ML-r2SCAN gives PtTi4Ta (F-43m, #216) a mean ε2 over 800–2500 nm (interband only, no Drude term) of 51.6. ML-r2SCAN gives Ca3La2Y8Sc3Ir6 (Fm-3m) a mean ε2 over 800–2500 nm (interband only, no Drude term) of 32.0. ML-r2SCAN predicts that Au28Cu8Y9Sr3 (P1, #1) has a mean ε2 over 800–2500 nm (interband only, no Drude term) of 45.4. ML-r2SCAN gives Mg4LaSr3 (P4/mmm, #123) a mean ε2 over 800–2500 nm (interband only, no Drude term) of 29.2. ML-r2SCAN gives In2AgIrSn4 (Amm2) a mean ε2 over 800–2500 nm (interband only, no Drude term) of 51.8. ML-r2SCAN predicts that BaNiGa6 (P4/mmm) has a mean ε2 over 800–2500 nm (interband only, no Drude term) of 37.4. ML-r2SCAN predicts that BMnAu2 (P4/mmm) has a mean ε2 over 800–2500 nm (interband only, no Drude term) of 35.1. ML-r2SCAN gives Sn2Sr6Ge (P-62m, #189) a mean ε2 over 800–2500 nm (interband only, no Drude term) of 7.6. ML-r2SCAN predicts that MgHfIr2 (I4/mmm, #139) has a mean ε2 over 800–2500 nm (interband only, no Drude term) of 44.9. ML-r2SCAN predicts that FePtGe (F-43m) has a mean ε2 over 800–2500 nm (interband only, no Drude term) of 22.9. ML-r2SCAN gives Mg10MnCu3Rh2W (Imm2) a mean ε2 over 800–2500 nm (interband only, no Drude term) of 47.3. ML-r2SCAN gives Ni3Ir3Cu2 (P-1) a mean ε2 over 800–2500 nm (interband only, no Drude term) of 82.1. ML-r2SCAN gives Al7Ag2CaSr2 (R-3m, #166) a mean ε2 over 800–2500 nm (interband only, no Drude term) of 38.6. ML-r2SCAN predicts that MnTiNb2 (Fm-3m, #225) has a mean ε2 over 800–2500 nm (interband only, no Drude term) of 41.7. ML-r2SCAN+rVV10 predicts that La2Ge2Se (R-3m, #166) has a mean ε2 over 800–2500 nm (interband only, no Drude term) of 28.4. ML-r2SCAN gives RhTi8ScHf2N9 (P4/mmm, #123) a mean ε2 over 800–2500 nm (interband only, no Drude term) of 35.2. ML-r2SCAN predicts that InPd3As3 (Cm, #8) has a mean ε2 over 800–2500 nm (interband only, no Drude term) of 41.3. ML-r2SCAN+rVV10 gives Sc2AgTe4 (Fd-3m, #227) a mean ε2 over 800–2500 nm (interband only, no Drude term) of 8.7. ML-r2SCAN predicts that BaSr2Ge6F9 (P2221) has a mean ε2 over 800–2500 nm (interband only, no Drude term) of 1.9. ML-r2SCAN gives Au3GeTa (C2/m, #12) a mean ε2 over 800–2500 nm (interband only, no Drude term) of 38.5. ML-r2SCAN predicts that Sn4Pd4Zr3 (Immm, #71) has a mean ε2 over 800–2500 nm (interband only, no Drude term) of 33.0. ML-r2SCAN gives ZnCo4Mg (F-43m, #216) a mean ε2 over 800–2500 nm (interband only, no Drude term) of 39.4. ML-r2SCAN predicts that Rh5PdSb6 (Cmmm) has a mean ε2 over 800–2500 nm (interband only, no Drude term) of 30.5. ML-r2SCAN predicts that ZrTi2Al3Si8Ag6Ge4 (P4/mmm, #123) has a mean ε2 over 800–2500 nm (interband only, no Drude term) of 46.7. ML-r2SCAN predicts that Ag5Zn6 (C2/m, #12) has a mean ε2 over 800–2500 nm (interband only, no Drude term) of 49.9. ML-r2SCAN gives Sb2RhO4 (Imma) a mean ε2 over 800–2500 nm (interband only, no Drude term) of 4.2. ML-r2SCAN predicts that Pt2ScMg4 (R-3m, #166) has a mean ε2 over 800–2500 nm (interband only, no Drude term) of 37.4. ML-r2SCAN gives CuSiAu (Fm-3m) a mean ε2 over 800–2500 nm (interband only, no Drude term) of 20.2. ML-r2SCAN+rVV10 gives ZnBSb2 (I-42d, #122) a mean ε2 over 800–2500 nm (interband only, no Drude term) of 13.9. ML-r2SCAN gives VPdSe4 (P-3m1, #164) a mean ε2 over 800–2500 nm (interband only, no Drude term) of 24.8. ML-r2SCAN gives Cr3Mn2Si (R-3m, #166) a mean ε2 over 800–2500 nm (interband only, no Drude term) of 37.0. ML-r2SCAN predicts that PbAuYb (P63mc, #186) has a mean ε2 over 800–2500 nm (interband only, no Drude term) of 25.8.